Estimated by a model fitted to DFT

ML-estimated r2SCAN+rVV10 gives Pnnm Ti2Se(010) on Fm-3m Na2S(111) (remark: this method failed a lab check: work of separation) a work of separation per unit area of 0.8 J/m2.

ML-estimated r2SCAN+rVV10 predicts that a film of La2TiO5(100) on KZnF3(110) has a work of separation per unit area of 1.6 J/m2.

ML-estimated r2SCAN+rVV10 gives a film of LaPd3(110) on HfMo2(110) a work of separation per unit area of 4.2 J/m2.

ML-estimated r2SCAN+rVV10 gives a film of TaSe3(001) on Mo3Ga(110) a work of separation per unit area of 2.5 J/m2.

ML-estimated r2SCAN+rVV10 predicts that P6422 TaSi2(0001) on I4/mcm Mo5Si3(110) has a work of separation per unit area of 4.5 J/m2.

ML-estimated r2SCAN+rVV10 predicts that a film of Ba3SnO(100) on Pt(110) has a work of separation per unit area of 3.3 J/m2.

ML-estimated r2SCAN+rVV10 gives a film of YGe(001) on AgGaSe2(110) (remark: this method failed a lab check: work of separation) a work of separation per unit area of 1.6 J/m2.

ML-estimated r2SCAN+rVV10 predicts that a film of Nb6C5(11-1) on PdCoO2(0001) has a work of separation per unit area of 4.5 J/m2.

ML-estimated r2SCAN+rVV10 gives a film of NiSi(001) on NaF(100) (remark: this method failed a lab check: work of separation) a work of separation per unit area of 0.6 J/m2.

ML-estimated r2SCAN+rVV10 gives a film of LaMg2(100) on TmNiSb(100) (remark: this method failed a lab check: work of separation) a work of separation per unit area of 2.2 J/m2.

ML-estimated r2SCAN+rVV10 gives a film of ZrH2(101) on SrSn(010) a work of separation per unit area of 0.9 J/m2.

ML-estimated r2SCAN+rVV10 gives P4/mmm MnIr(112) on Pm-3m TiRe(100) a work of separation per unit area of 4.9 J/m2.